These calculated values have been blurred a little, so none is exact.

Approximate r²SCAN puts the metastable transition level ε(-/0) measured from the VBM for the complex formed by a substitutional Be dopant and interstitial C (Be$_\text{C}$–C$_\text{i}$) in diamond (C) (remark: Be_C–C_i(0) has rearranged away from the named sites) at 2.97 eV.
Note on the complex formed by F at the O position and Mg at the Ti position (F$_\text{O}$–Mg$_\text{Ti}$) in antiferrodistortive SrTiO$_3$ (remark: sensitive to the host's soft mode; the perfect host can distort, which the reference lacks; the host may rearrange around Mg_Ti(0)): complex binding energy (neutral defects, energy cost of separating the pair) with approximate HSE06 is 2.05 eV.
For the complex binding energy (neutral defects, energy cost of separating the pair) of a sulfur divacancy (V$_\text{S}$–V$_\text{S}$) in molybdenite (MoS$_2$) (P6$_3$/mmc), approximate HSE06 yields about 0.08 eV.
The entry for the interface of Al$_{0.25}$Ga$_{0.75}$As grown on (001) GaAs records the approximate HSE06 ΔE$_c$ (Al$_{0.25}$Ga$_{0.75}$As relative to GaAs) as 0.15 eV.
The approximate r²SCAN prediction for the ΔE (substituting for Ga in bulk Al$_{0.25}$Ga$_{0.75}$N, relative to the main interface site) of tin sitting on aluminum or gallium sites where the Al$_{0.25}$Ga$_{0.75}$N layer meets the underlying GaN(0001) (at a coverage of 2.85 × 10¹⁴ atoms cm⁻²) is 0.0 eV.
Method: approximate r²SCAN; property: E$_{seg}$,min; structure: O in Pd at 750 K; value: about -1.0 eV.
Here the vacancy formation energy for Ru migration by the vacancy mechanism in Mo (Im-3m, bcc, on Mo's site, paired with a vacancy of Mo) is given by approximate r²SCAN as 2.95 eV.
The predicted complex binding energy (neutral defects, energy cost of separating the pair) for the complex formed by O at the C position and S at the C position (O$_\text{C}$–S$_\text{C}$) in 4H-SiC (P6$_3$mc), using approximate HSE06, is 0.8 eV.
The approximate HSE06 result for the metastable transition level ε(3-/2-) measured from the VBM of Ga on Hf's site next to Ta on Hf's site in HfZrO4 (Pc, an ordered alloy) is 5.3 eV.
For Pd hopping between interstitial positions in β-Ga$_2$O$_3$ (C2/m, q = 0), we find the approximate r²SCAN activation barrier for 3D migration (upper bound) to be 2.19 eV.
Here the transition level ε(-/0) measured from the VBM for the complex formed by Ge at the Si position and the O vacancy (Ge$_\text{Si}$–V$_\text{O}$) in low quartz (SiO$_2$) is given by approximate r²SCAN as 6.0 eV.
The φ$_{Bp}$ obtained with approximate r²SCAN+rVV10 with HSE06 band edges for a film of NdMg$_2$(110) on Gd$_3$Ga$_5$O$_{12}$(110) (remark: this method failed a lab check: a barrier's change between two metals on one substrate; 4f levels left out) is 4.01 eV.
Approximate r²SCAN+rVV10 with HSE06 band edges predicts the ΔE$_v$ (In$_2$Se$_3$-up relative to In$_2$Se$_3$-down) for In2Se3-down on In2Se3-up (remark: unreliable, as it has next to no gap; this method failed a lab check: barrier for holes) to be about -1.09 eV.
For reference, the approximate r²SCAN+rVV10 with HSE06 band edges φ$_{Bp}$ for Cmcm ZrSi2(001) on P3121 GeO2(10-10) (remark: this method failed a lab check: a barrier's change between two metals on one substrate) is about 5.35 eV.
As for substitutional B on Ge site 3 (4 Ti and 3 Si neighbors) in the amorphous Ti$_{0.50}$(Si,Ge)0.50 contact film on Si$_{0.5}$Ge$_{0.5}$ (wide sample 3), the n-SBH change with approximate HSE06 (VASP, unrelaxed) comes out at -0.01 eV.
The short answer is that the approximate HSE06 metastable transition level ε(5+/6+) measured down from the CBM for N on O's site next to Y on Ti's site in anatase TiO2 (I41/amd) (remark: N_O–Y_Ti(+6) may not be converged; the host may rearrange around N_O–Y_Ti(+6)) is about 1.3 eV.
For migration of the Au$_\text{Ir}$–V$_\text{Ir}$ pair in fcc Ir (Fm$\bar{3}$m), we find the approximate r²SCAN vacancy formation energy to be 1.35 eV.
